# Output of a DFT surrogate for materials that may not exist (not simulated directly)

Formula & Symmetry & Method & Reflectivity at 650 nm [%] \\
\hline
Sr2LaMg11Ag2 & R3m & ML-r2SCAN meta-GGA & 72.8 \\
Y9Zn5FeCu6Ni9 & Amm2 & ML-r2SCAN meta-GGA & 60.3 \\
P2ZrLiO & Imma & ML-r2SCAN meta-GGA & 38.0 \\
Zr2Te3 & P63/mmc & ML-r2SCAN meta-GGA & 36.4 \\
Ge6Bi2As & C2/m & ML-r2SCAN meta-GGA & 52.7 \\
Li3PdTe4 & I-42m & ML-r2SCAN+rVV10 & 63.3 \\
LaNbSi3 & P63/mmc & ML-r2SCAN meta-GGA & 49.4 \\
Cr4VAl & P4/mmm & ML-r2SCAN meta-GGA & 51.9 \\
InIrAl2 & Pnma & ML-r2SCAN meta-GGA & 49.9 \\
Pr3Pt8Ga3 & C2/m & ML-r2SCAN meta-GGA & 55.2 \\
Ca2Al2Ga2FeIr3 & P4/nmm & ML-r2SCAN meta-GGA & 58.1 \\
PtAu & P4/mmm & ML-r2SCAN meta-GGA & 66.6 \\